Predictions of a model fitted to DFT for real and hypothetical materials

* Ca2As2O5 (space group Ima2): ML-r2SCAN+U and HSE06 clamped-ion dielectric permittivity ε(∞) 3.51